Neither calculated nor measured, every value below is a machine-learned model's estimate of what the named method would find. Some random noise has been added.

If you need the defect binding energy (pair and separate parts all uncharged, positive means bound) for an interstitial Fe atom as a nearest neighbour of interstitial Mo in bulk hexagonal BN, ML-HSE06 gives 1.7 eV.
Method: ML-HSE06; property: binding energy (drop in energy from two distant neutral defects to one neutral pair); structure: an extra Cl atom between lattice sites and the Zn_i defect on neighbouring sites in bulk 2H-WSe2; value: about 1.3 eV.
The ML-HSE06 prediction for the binding energy of Mn at a site normally held by Zn paired with an extra C atom between lattice sites at nearest-neighbour distance in zinc-blende ZnSe (remark: all defects neutral) is 4.1 eV.
For Nb occupying one Si site immediately neighbouring the Si monovacancy in β-Si3N4, the association energy (energy released on pairing, with all species neutral) at the ML-HSE06 level of theory is 5.0 eV.
In ML-HSE06, the binding energy (drop in energy from two distant neutral defects to one neutral pair) associated with a single Au atom replacing W in the first coordination shell of an interstitial Fe atom in bulk 2H-WSe2 is about 2.2 eV.
Turning to a complex of a single O vacancy and a single Sn atom replacing Ti at nearest-neighbour separation in anatase TiO2, the ML-HSE06 binding energy (drop in energy from two distant neutral defects to one neutral pair) amounts to 0.1 eV.
Property: defect-defect binding energy; system: a single Pt atom replacing W and B on the W sublattice on neighbouring sites in bulk 2H-WSe2 (remark: all defects neutral); ML-HSE06 value: about 1.32 eV.
In ML-HSE06, the neutral binding energy (referenced to the two isolated neutral defects, positive if pairing is favoured) associated with Al2O3 (C2/m) with one Pd atom in an interstitial position sitting right next to interstitial Mo is 1.67 eV.
For one Sn atom in place of a host W atom directly beside N at a site normally held by Se in monolayer WSe2, ML-HSE06 gives the defect-pair binding energy (all species neutral, positive for attraction) as 0.6 eV.
